# Predictions of a model fitted to DFT for real and hypothetical materials

[ML-r2SCAN meta-GGA] Hf2CBi (10-11) surface (P6_3/mmc): vacuum work function = 3.97 eV
[ML-r2SCAN meta-GGA] FeSb (P42/mmc), (101) surface: vacuum work function = 4.56 eV
[ML-r2SCAN meta-GGA] Hf8Zn16CuPd7 (001) surface (I-4m2): vacuum work function = 4.18 eV
[ML-r2SCAN meta-GGA] BaCo (001) surface (Cmcm): vacuum work function = 2.28 eV
[ML-r2SCAN+rVV10] K2La3Y3In4Te6 (101) surface (I4mm): vacuum work function = 3.23 eV
[ML-r2SCAN meta-GGA] BaLa2Hg6 (P6/mmm), (10-11) surface: vacuum work function = 3.10 eV
[ML-r2SCAN+rVV10] HgGe2Bi2 (10-1) surface (P2_1/m): vacuum work function = 4.19 eV
[ML-r2SCAN meta-GGA] RhFeN (110) surface (P4_2/mmc): vacuum work function = 4.44 eV
[ML-r2SCAN meta-GGA] Sc3Nb5Al (R-3), (01-12) surface: vacuum work function = 3.51 eV
[ML-r2SCAN meta-GGA] BaY2WTe6 (10-10) surface (P-3m1): vacuum work function = 4.49 eV
[ML-r2SCAN+rVV10] K2ZrReAs6 (132) surface (Imm2): vacuum work function = 3.87 eV
[ML-r2SCAN meta-GGA] ordered Mg1.5Cd0.5Au (11-20) surface (P-3m1): vacuum work function = 4.05 eV
[ML-r2SCAN meta-GGA] TlY14Ga3S12 (010) surface (Cm): vacuum work function = 2.98 eV
[ML-r2SCAN meta-GGA] Ce4Fe3B6 (11-23) surface (R-3m): vacuum work function = 2.91 eV
[ML-r2SCAN meta-GGA] ZrFe2SiC (Cmcm), (010) surface: vacuum work function = 4.42 eV
[ML-r2SCAN meta-GGA] Al2Hf4N3 (01-12) surface (P-3m1): vacuum work function = 3.27 eV